Machine-learning estimates, not calculations

film of Nb5Te4(100) [I4/m] on TiO2(101) [I41/amd] by ML-r2SCAN+rVV10 (remark: this method failed a lab check: work of separation) => work of interfacial separation 0.61 J/m²
film of RuO2(110) [P42/mnm] on AuSn4(010) [Ccce] by ML-r2SCAN+rVV10 => work of interfacial separation 1.88 J/m²
film of BiTaO4(010) [Pnna] on ScAlN2(100) [Pmc21] [wurtzite (11-20)] by ML-r2SCAN+rVV10 => work of interfacial separation 1.76 J/m²
film of BaPd(010) [Cmcm] on TaSi2(10-10) [P6422] by ML-r2SCAN+rVV10 => work of interfacial separation 1.88 J/m²
film of Ta2Si(112) [I4/mcm] on NiSi2(111) [Fm-3m] by ML-r2SCAN+rVV10 => work of interfacial separation 3.61 J/m²
film of Cr5B3(112) [I4/mcm] on CaZn2As2(10-11) [P-3m1] by ML-r2SCAN+rVV10 (remark: this method failed a lab check: work of separation) => work of interfacial separation 2.4 J/m²
film of GaAs(110) [F-43m] on ZnSiAs2(110) [I-42d] by ML-r2SCAN+rVV10 => work of interfacial separation 1.73 J/m²
film of Re(0001) [P63/mmc] on NbSb2(10-1) [C2/m] by ML-r2SCAN+rVV10 => work of interfacial separation 2.35 J/m²